Within ML-DFT-r2SCAN, Ba₂Ca(KPO₄)₂(K₂PO₄)₂ (#14) is found to have a mean electron effective mass of 0.51 m_e. C₁₆H₁₅Cl₃O₆ (#1) was studied in ML-r2SCAN+rVV10, where its mean electron effective mass equals 9.0 m_e. Within ML-DFT-r2SCAN, SrLaGdO4 (P-3m1) is found to have a mean electron effective mass of 1.10 m_e. Within ML-DFT-r2SCAN, C2ONCl (P-1) is found to have a mean electron effective mass of 5.6 m_e. Within ML-DFT-r2SCAN, Ra₂SiSb₄ (#122) is found to have a mean electron effective mass of 0.51 m_e. Ba₂MgHfSe₅ (#36) was studied in ML-r2SCAN+rVV10, where its mean electron effective mass equals 0.51 m_e. Ca₆N₂Te₃ (#139) was studied in ML-r2SCAN+rVV10, where its mean electron effective mass equals 0.55 m_e. Within ML-DFT-r2SCAN, RbSnF₃ (#14) is found to have a mean electron effective mass of 1.13 m_e. Within ML-r2SCAN+rVV10, without spin-orbit coupling, over all directions, KMgScCl₆ (#163) is found to have a mean electron effective mass of 22.6 m_e. Na₃LiZn₄Cl₁₂ (#1) was studied in ML-r2SCAN+rVV10, where its mean electron effective mass equals 0.49 m_e. CsKMnAs₂O₆ (#4) was studied in ML-r2SCAN+U, where its mean electron effective mass equals 1.15 m_e. CaFe₂GeO₆ (#15) was studied in ML-DFT-r2SCAN, where its mean electron effective mass equals 12.3 m_e.